Tm$_6$Ag$_7$YO$_{14}$ (space group P$\bar{4}$2c, #112) | ML-HSE (remark: 4f levels left out) | predicted band gap: 3.0 eV
Ga$_3$In$_2$BO$_9$ (space group Pnma, #62) | ML-G0W0 with spin-orbit coupling | predicted band gap: 4.5 eV